# Properties predicted by machine learning for materials that may not exist (not calculations)

With ML-HSE06, we obtain for a (001)-oriented surface of Sn3SeS2 [P21/m] (from the bulk band edges) an E_vac − E_VBM of 4.68 eV. With ML-r2SCAN+U, we obtain for Mg2VPO6 [P21/c] a hole mass of 13.8 m0. Calculations on the amorphous Nd0.8Si0.2O1.16N0.29/GaN interface with ML-r2SCAN with hybrid band edges (remark: a learned potential made the glass; this method failed a lab check; 4f levels left out) yield a CBO (Nd0.8Si0.2O1.16N0.29 relative to GaN) of 1.44 eV. Calculations on Rb3Sc3NpS8 [R-3m] with ML-r2SCAN+rVV10 yield a hole mass of 9.2 m0.